Machine-learning estimates, not calculations

When the C_i-F_i pair in diamond is calculated with estimated HSE06, the pair binding energy at total charge -2 is 0.7 eV.